Formula  Symmetry  Theory  Distance to the next valence band [eV]
tetragonal Na2MgGeTe4  I-42m, no. 121  ML-r²SCAN+rVV10  0.11
cubic NiZr3O4F6  Fm-3m, no. 225  ML-r²SCAN  0.06
orthorhombic Sr3SnI8  C222, no. 21  ML-r²SCAN+rVV10  0.82
Sb2Ge3O9  P63/m  ML-r²SCAN+rVV10  0.49
Zn9Pb21Se22Cl16  Pm  ML-r²SCAN+rVV10  0.08
Li2CdI4  I-4  ML-r²SCAN+rVV10  0.00
C2H6AuO2PW2  P-1  ML-r²SCAN+rVV10  0.17
LaInS2  P63/mmc  ML-r²SCAN  1.04
rhombohedral SrGa6Ge3O7F18  R3, no. 146  ML-r²SCAN  0.00
P6H13NO4  P2/c  ML-r²SCAN+rVV10  0.00
triclinic Rb2U3O8(MoO3)2  P-1, no. 2  ML-r²SCAN  0.11
monoclinic C17H13NO4Hf  P2_1, no. 4  ML-r²SCAN+rVV10  0.00
trigonal KLi4F5  P-3c1, no. 165  ML-r²SCAN  0.00
triclinic Na4Sn5S12  P-1, no. 2  ML-r²SCAN+rVV10  0.01
tetragonal LiTlO  P4/nmm, no. 129  ML-r²SCAN+rVV10  0.48
monoclinic Cs2Ge2Se5  C2/c, no. 15  ML-r²SCAN+rVV10  0.00
P30H16N4  I-42d  ML-r²SCAN+rVV10  0.00
NbF5  Pnma  ML-r²SCAN+rVV10  0.00
C2H4Li2Br2O6S  P21/c  ML-r²SCAN+rVV10  0.00
orthorhombic CaZnO2  Ibam, no. 72  ML-r²SCAN  0.34
triclinic NaTlSiS3  P-1, no. 2  ML-r²SCAN+rVV10  0.14
trigonal Ba3CaSb2O9  P-3m1, no. 164  ML-r²SCAN  0.00
monoclinic Sr2RhCl7  C2/c, no. 15  ML-r²SCAN  0.00
Cs2La2Te3S  P3m1  ML-r²SCAN+rVV10  0.00
CaTi2O5  Cmcm  ML-r²SCAN  0.19
monoclinic Sr6Ge5O15  C2, no. 5  ML-r²SCAN  0.49
orthorhombic CsCeZnS3  Cmcm, no. 63  ML-r²SCAN  0.00
tetragonal LiMgAgZnAs2  P-4m2, no. 115  ML-r²SCAN  0.00
orthorhombic Li5Ge2Pb2ICl12  Pmc2_1, no. 26  ML-r²SCAN+rVV10  0.10
K2NaIrH6  P-3m1  ML-r²SCAN  0.00
BaZnTe2O7  Ama2  ML-r²SCAN  0.05
hexagonal LaHIBr  P6_3mc, no. 186  ML-r²SCAN+rVV10  0.01